Estimates for ideal, clean interfaces

Calculations on D0a Cu3Al(001) on a cubic RuAl(100) substrate with ML-predicted r2SCAN+rVV10 yield a separation work of 4.42 J/m^2. Calculations on Pm-3m BaMoO3(110) on Pm-3m MgPd(110) with ML-predicted r2SCAN+rVV10 yield a separation work of 1.39 J/m^2. With ML-predicted r2SCAN+rVV10, we obtain for AlB2-type YbSi2(10-11) on a rhombohedral Ni3Se2(10-11) substrate a separation work of 1.34 J/m^2. Calculations on hexagonal TaB2(10-11) on a cubic YIr2(110) substrate with ML-predicted r2SCAN+rVV10 yield a separation work of 3.87 J/m^2. With ML-predicted r2SCAN+rVV10, we obtain for tetragonal Sn(110) on a monoclinic TaSb2(10-1) substrate a separation work of 1.05 J/m^2. Calculations on cubic BaNbO3(111) on a cubic SrTl(111) substrate with ML-predicted r2SCAN+rVV10 yield a separation work of 1.99 J/m^2. Calculations on the Ag(111)/PbWO4(101) interface with ML-predicted r2SCAN+rVV10 (remark: this method failed a lab check: a work of adhesion's change between two substrates) yield an ideal work of separation (W_sep) of 0.54 J/m^2. Calculations on tetragonal CoPt(101) on a rhombohedral RbNdSe2(10-14) substrate with ML-predicted r2SCAN+rVV10 (remark: this method failed a lab check: work of separation) yield a separation work of 1.22 J/m^2. Calculations on zinc-blende BN(110) on a tetragonal MgH2(110) substrate with ML-predicted r2SCAN+rVV10 yield a separation work of 1.61 J/m^2. With ML-predicted r2SCAN+rVV10, we obtain for F-43m ScAuSn(110) on P21/m PbTi3O7(100) a separation work of 0.96 J/m^2. Calculations on monoclinic Pd7Se2(10-1) on a rhombohedral CaCN2(01-12) substrate with ML-predicted r2SCAN+rVV10 (remark: this method failed a lab check: work of separation) yield a separation work of 0.89 J/m^2. Calculations on 3C-Ag(111) on a tetragonal TaRu(101) substrate with ML-predicted r2SCAN+rVV10 yield a separation work of 2.87 J/m^2.